tetragonal Tl4Ge2O (#125) by ML-DFT (r2SCAN) => 66 component of the elastic stiffness tensor in Voigt notation 10 GPa
orthorhombic ordered AgGe2Te2.5S0.5 (#62) by ML-r2SCAN+rVV10 and r2SCAN => 66 component of the elastic stiffness tensor in Voigt notation 15 GPa
monoclinic Y6Pa3Ta3Fe8 (#15) by ML-DFT (r2SCAN) => 66 component of the elastic stiffness tensor in Voigt notation 35 GPa
tetragonal AlIr3Zn2 (#123) by ML-DFT (r2SCAN) => 66 component of the elastic stiffness tensor in Voigt notation 133 GPa
Co3CdSb2 (Pmc21) by ML-DFT (r2SCAN) => 66 component of the elastic stiffness tensor in Voigt notation 55 GPa
SrZn18Ag4Sb (P4/mbm) by ML-DFT (r2SCAN) => 66 component of the elastic stiffness tensor in Voigt notation 32 GPa
YNiIrSi2 (I-4m2) by ML-DFT (r2SCAN) => 66 component of the elastic stiffness tensor in Voigt notation 86 GPa
monoclinic SrMg9Ag3 (#12) by ML-DFT (r2SCAN) => 66 component of the elastic stiffness tensor in Voigt notation 21 GPa
C4H10O2SSn (Pnma) by ML-r2SCAN+rVV10 => 66 component of the elastic stiffness tensor in Voigt notation 5 GPa
monoclinic NaHfO(PO4) (#14) by ML-r2SCAN+U => 66 component of the elastic stiffness tensor in Voigt notation 50 GPa
tetragonal Tm2CoPt8 (#123) by ML-DFT (r2SCAN) => 66 component of the elastic stiffness tensor in Voigt notation 98 GPa
tetragonal Mg6Sc6CuSn2Pb3 (#107) by ML-DFT (r2SCAN) => 66 component of the elastic stiffness tensor in Voigt notation 44 GPa